Surrogate-model predictions

ML-estimated hybrid DFT (HSE06) gives a nearest-neighbor Re_Zr–Ga_Zr pair in monoclinic zirconium(IV) oxide (space group No. 14) a binding energy (positive if they attract) (Ga_Zr(-1) + Re_Zr(+3) → Ga_Zr–Re_Zr(+2)) of 0.93 eV.

estimated hybrid DFT (HSE06) predicts that Li on Al's site next to interstitial Co in zinc-blende AlAs (space group F-43m) has a binding energy (positive if they attract) (between neutral defects) of 2.5 eV.

ML-hybrid DFT (HSE06) predicts that a nearest-neighbor Mn_i–H_i pair in zinc telluride has a binding energy (positive if they attract) (H_i(-1) + Mn_i(+1) → H_i–Mn_i(0)) of 1.05 eV.

ML-estimated hybrid DFT (HSE06) gives a nearest-neighbor F_i–Si_Zn pair in indium gallium zinc oxide (space group No. 10) (modeled as an ordered alloy) a binding energy (positive if they attract) (between neutral defects) of 2.92 eV.

surrogate hybrid DFT (HSE06) gives a nearest-neighbor Li_i–F_P pair in indium monophosphide a binding energy (positive if they attract) (Fermi level at the conduction band's bottom) of 0.52 eV.

ML-hybrid DFT (HSE06) predicts that a vacancy of Ga next to a vacancy of Ga in β-Ga2O3 (space group C2/m) has a binding energy (positive if they attract) (v_Ga(-2) + v_Ga(-1) → v_Ga–v_Ga(-3)) of 0.19 eV.

surrogate hybrid DFT (HSE06) gives N on Se's site next to interstitial Cr in zinc-blende ZnSe (space group F-43m) a binding energy (positive if they attract) (N_Se(-1) + Cr_i(+1) → N_Se–Cr_i(0)) of 0.9 eV.

estimated hybrid DFT (HSE06) gives a nearest-neighbor F_i–Cl_i pair in cubic yttrium sesquioxide a binding energy (positive if they attract) (between neutral defects) of 1.77 eV.

ML-predicted hybrid DFT (HSE06) gives Mn on Ga's site next to Mn on Ga's site in wurtzite GaN (space group P63mc) a binding energy (positive if they attract) (Mn_Ga(0) + Mn_Ga(0) → Mn_Ga–Mn_Ga(0)) of 0.56 eV.

ML-predicted hybrid DFT (HSE06) gives a nearest-neighbor Fe_B–Ca_B pair in cubic boron monoarsenide (space group No. 216) a binding energy (positive if they attract) (Ca_B(0) + Fe_B(+1) → Ca_B–Fe_B(+1)) of 0.51 eV.

ML-hybrid DFT (HSE06) predicts that a nearest-neighbor Re_Sr–N_O pair in antiferrodistortive strontium titanium trioxide has a binding energy (positive if they attract) (between neutral defects) of 1.96 eV.

ML-predicted hybrid DFT (HSE06) gives a nearest-neighbor Mo_Al–Be_Al pair in aluminium nitride a binding energy (positive if they attract) (Fermi level at the conduction band's bottom) of -0.35 eV.